Read every value below as a machine-learned estimate of what the stated method would give, not as a calculation or measurement. Some random noise has been added.

Here the binding energy of the complex (positive means attraction) for neutral pair from neutral constituents for the selenium-titanium pair (Se<sub>N</sub>–Ti<sub>Si</sub>) in β-Si<sub>3</sub>N<sub>4</sub> (P6<sub>3</sub>/m) is given by ML-estimated HSE06 as 1.59 eV.
The entry for P on O's site next to Pt on Sc's site in cubic Sc2O3 (Ia-3) records the ML-estimated HSE06 binding energy (positive if they attract) (between neutral defects) as 0.7 eV.
ML-estimated HSE06 binding energy (positive if they attract) (between neutral defects) for the (Mn_N + Sn_Si) complex in sinoite (disilicon dinitride oxide): 1.6 eV.
For the film-substrate work of separation (including relaxation, with the impurity remaining on the surface where it is more stable) for Ni(111) on ZrO2(100) (polar orthorhombic hafnia type) with an amount of carbon equivalent to 0.13 ML between them (remark: this method failed a lab check: a work of adhesion's change between two substrates), the ML-estimated r2SCAN+rVV10 value is 1.56 J m⁻².
For H on Ge's site next to Re on Si's site in zinc-blende SiGe (F-43m, an ordered alloy), the ML-estimated HSE06 binding energy of the complex for neutral pair from neutral constituents (energy cost of separating the pair) is 2.54 eV.
Here the segregation energy per dopant atom for a substitutional zinc atom at the interface of Si(111) with an overlayer of Zr2Si (relaxed from COD 2310931) (remark: an idealized interface) is given by ML-estimated r2SCAN as -1.95 eV.
